compound; theory; remark; unrelaxed work of adhesion [J m⁻²]
largely disordered ReTi gate electrode on HfO2, with 4.5 O/nm² at the interface; ML-r²SCAN; a learned potential made the glass; 4.0
HfPt gate electrode on SiO2; ML-r²SCAN; a learned potential made the glass; 2.2
CoPt gate electrode on HfO2; ML-r²SCAN; a learned potential made the glass; 1.8
crystalline HfSrN2 gate electrode on ZrO2, with 7 O/nm² at the interface; ML-r²SCAN; a learned potential made the glass; 3.2
crystalline Ta3Ru gate electrode on Al2O3; ML-r²SCAN; a learned potential made the glass; 3.1
AlCu on amorphous Al2O3; ML-r²SCAN; a learned potential made the glass; 1.4
CoSn gate electrode on HfO2; ML-r²SCAN; a learned potential made the glass; 0.4
crystalline Mo3VN4 gate electrode on HfSiO4; ML-r²SCAN; a learned potential made the glass; 1.1
crystalline VZrN2 gate electrode on HfO2, with 4.5 O/nm² at the interface; ML-r²SCAN; a learned potential made the glass; 4.3
largely disordered Pb3Al gate electrode on ZrO2; ML-r²SCAN; a learned potential made the glass; 0.9
Mo3Ru on amorphous HfO2; ML-r²SCAN; a learned potential made the glass; 2.7
Sb3Au gate electrode on HfO2; ML-r²SCAN; a learned potential made the glass; 0.4
V3Pd on amorphous Al2O3 with 2 O/nm² between them; ML-r²SCAN; a learned potential made the glass; 2.4
CdRu gate electrode on HfO2; ML-r²SCAN; a learned potential made the glass; 0.6
Ti3Pt gate electrode on SiO2; ML-r²SCAN; a learned potential made the glass; 2.8
RuPb gate electrode on HfO2; ML-r²SCAN; a learned potential made the glass; 0.2